# Estimates from a network trained on simulations for materials that may not exist (not first-principles results)

We ran ML-r2SCAN+rVV10 on yttrium iridium antimonide (Y$_3$Ir$_2$Sb$_3$) (space group Pm$\bar{3}$m, No. 221) and found that its plasma frequency is 3.4 eV.
When UCoP4 (space group Pbam) is calculated with ML-DFT (r2SCAN), the plasma frequency is 1.5 eV.
We ran ML-DFT (r2SCAN) on Sr$_4$La$_3$Ga$_{12}$Ni$_3$Ag$_8$Sn$_6$ (space group C2, No. 5) and found that its plasma frequency is 3.1 eV.
We ran ML-DFT (r2SCAN) on nickel copper germanide (Ni$_2$CuGe$_2$) (space group Pm, No. 6) and found that its plasma frequency is 5.1 eV.
We ran ML-DFT (r2SCAN) on CrGaSi$_2$Ni$_{16}$ (space group Immm, No. 71) and found that its plasma frequency is 2.6 eV.
We ran ML-DFT (r2SCAN) on intermetallic Ti$_3$InGa$_6$ (space group P6$_3$/mmc, No. 194) and found that its plasma frequency is 3.0 eV.
We ran ML-DFT (r2SCAN) on intermetallic ScZr$_2$Sn$_2$ (space group Pmma, No. 51) and found that its plasma frequency is 2.2 eV.
When indium nickel sulfide (InNi$_3$S$_3$) (space group P6$_3$/m, No. 176) is calculated with ML-r2SCAN+rVV10, from the Fermi surface, the mean plasma frequency is 2.1 eV.
When intermetallic La$_4$Ag$_3$Au (space group Pm, No. 6) is calculated with ML-DFT (r2SCAN), the plasma frequency is 2.5 eV.
We ran ML-DFT (r2SCAN) on magnesium cobalt phosphide (Mg$_2$CoP$_2$) (space group I4/mmm, No. 139) and found that its plasma frequency is 3.5 eV.
When ordered Ba$_{0.5}$Ca$_{0.5}$AlZn (space group R$\bar{3}$m, No. 166) is calculated with ML-DFT (r2SCAN), the plasma frequency is 3.7 eV.
We ran ML-DFT (r2SCAN) on intermetallic Dy$_2$CuGa$_2$Zn (space group P$\bar{6}$m2, No. 187) and found that its plasma frequency is 4.2 eV.
We ran ML-DFT (r2SCAN) on OZrZn (space group P4mm, No. 99) and found that its plasma frequency is 4.4 eV.
We ran ML-DFT (r2SCAN) on intermetallic Ba$_3$Ga$_4$Al$_2$ (space group C2/m, No. 12) and found that its plasma frequency is 2.6 eV.
When platinum molybdenum boride (PtMoB$_4$) (space group Pbam, No. 55) is calculated with ML-DFT (r2SCAN), the plasma frequency is 3.4 eV.
We ran ML-DFT (r2SCAN) on Ba2Rh2Cu (space group Immm) and found that its plasma frequency is 3.4 eV.
We ran ML-r2SCAN+U on lithium copper chloride (Li$_3$Cu$_2$Cl$_8$) (space group C2/m, No. 12) and found that its plasma frequency is 1.1 eV.
We ran ML-DFT (r2SCAN) on intermetallic La$_{14}$VGa$_{28}$Ir$_{35}$ (space group P4/mmm, No. 123) and found that its plasma frequency is 2.6 eV.
We ran ML-DFT (r2SCAN) on rhodium platinum selenide (RhPt$_6$Se$_{12}$) (space group C2/m, No. 12) and found that its plasma frequency is 1.7 eV.
When nickel zinc antimonide (Ni$_9$Zn$_2$Sb) (space group P4/mmm, No. 123) is calculated with ML-DFT (r2SCAN), the plasma frequency is 3.3 eV.
When intermetallic MgNi$_4$Bi$_2$ (space group P4$_2$/mnm, No. 136) is calculated with ML-DFT (r2SCAN), the plasma frequency is 3.4 eV.
We ran ML-DFT (r2SCAN) on Ba$_3$HfMg$_7$Ga$_5$Co$_4$ (space group Amm2, No. 38) and found that its plasma frequency is 1.9 eV.
We ran ML-DFT (r2SCAN) on thorium iron phosphide (ThFe$_2$P$_2$) (space group Imma, No. 74) and found that its plasma frequency is 2.0 eV.
When La$_3$BBi (space group P2$_1$/m, No. 11) is calculated with ML-r2SCAN+rVV10, the plasma frequency is 1.8 eV.
When terbium hafnium germanide (TbHfGe) (space group P4/nmm, No. 129) is calculated with ML-DFT (r2SCAN), the plasma frequency is 3.1 eV.
When GeCu$_2$S$_4$ (space group C2/m, No. 12) is calculated with ML-DFT (r2SCAN), the plasma frequency is 2.9 eV.
When intermetallic CrFe$_2$Rh (space group Pmm2, No. 25) is calculated with ML-DFT (r2SCAN), the plasma frequency is 4.0 eV.
When Sc2IrZn (space group P4/mmm) is calculated with ML-DFT (r2SCAN), the plasma frequency is 4.7 eV.
We ran ML-DFT (r2SCAN) on Gd2RhSi2 (space group C2/m) and found that its plasma frequency is 2.4 eV.
We ran ML-DFT (r2SCAN) on intermetallic Cu$_4$AuZn (space group P6/mmm, No. 191) and found that its plasma frequency is 7.8 eV.
When Nb$_4$GeB$_4$ (space group Immm, No. 71) is calculated with ML-DFT (r2SCAN), the plasma energy in r2SCAN is 4.2 eV.
We ran ML-DFT (r2SCAN) on Ba$_5$Sc$_7$In$_3$Ga$_4$Ni (space group P4/mmm, No. 123) and found that its plasma frequency is 1.7 eV.